Machine-learning estimates, not calculations

## diamond cubic silicon, complex formed by carbon at an interstitial site and vanadium at an interstitial site
ML-predicted HSE results
binding energy (positive if they attract) (C_i(0) + vanadium_i(0) → C_i–vanadium_i(0)): 2.29 eV